Task: estimate the ML-r2SCAN+rVV10 result for Sr2LaScSb2 (I4/mmm).
Answer: interband contribution to ε2 at 1.25 eV 8.6

Q: What does ML-r²SCAN give for La₆Au₅Zn (No. 71)?
A: The interband contribution to ε2 at 1.25 eV is 21.6.

Task: estimate the ML-r²SCAN result for Ni3Os2H (Cmmm).
Answer: interband contribution to ε2 at 1.25 eV 56.5

Q: What does ML-r²SCAN give for Rh₂VSi (No. 146)?
A: The interband contribution to ε2 at 1.25 eV is 32.6.

Task: estimate the ML-r2SCAN+rVV10 result for Cs₂Ho₂P₂S (No. 139).
Answer: interband contribution to ε2 at 1.25 eV 1.81

Q: What does ML-r²SCAN give for Ag4PaF3 (I4/mmm)?
A: The interband contribution to ε2 at 1.25 eV is 7.7.

Q: What does ML-r²SCAN give for LaAu₅Ti₄ (No. 123)?
A: The interband contribution to ε2 at 1.25 eV is 25.6.

Q: What does ML-r²SCAN give for GaHfN₂ (No. 166)?
A: The interband contribution to ε2 at 1.25 eV is 2.06.